Calculated results with some random noise added

approximate hybrid DFT (HSE06) run on 3C-SiC (F-43m), V_Si-H_i pair (remark: v_Si–H_i can rearrange into a lower defect; v_Si can rearrange into a lower defect) finished: E_b (energy released on pairing) for (V_Si-H_i)[0] formed from V_Si[-] + H_i[+] = 3.82 eV
approximate hybrid DFT (HSE06) run on monoclinic HfO2 (P21/c), In on Hf's site next to Ti on Hf's site finished: charge-state transition level (3-/2-) referenced to the VBM = 5.79 eV
approximate DFT (r2SCAN) run on zinc blende ZnS (F-43m), Zr_i diffusion, +2 charge state finished: 3D migration barrier = 0.56 eV
approximate hybrid DFT (HSE06) run on zircon-type HfSiO4, N_O-Si_Hf pair (remark: N_O–Si_Hf(+4) may not be converged) finished: E_b (energy released on pairing) for (N_O-Si_Hf)[4+] formed from N_O[4+] + Si_Hf[0] = 3.89 eV